Estimated by a model fitted to DFT

crystal & system & theory & remark & result \\
\hline
3C-SiC & nearest-neighbour pair of a single Pd atom replacing Si and Be substituting for Si & ML-estimated HSE06 & shallow levels aren't counted & -2/-3 thermodynamic level below the CBM 0.15 eV \\
Hf0.5Zr0.5O2 in hafnia's polar orthorhombic form, with Hf and Zr in alternate (001) planes & nearest-neighbor pair of Sc in place of one Hf atom and a Ga atom occupying a Hf site & surrogate HSE06 & - & binding energy (positive if they attract) (Ga_Hf(0) + Sc_Hf(0) → Ga_Hf–Sc_Hf(0)) 0.82 eV \\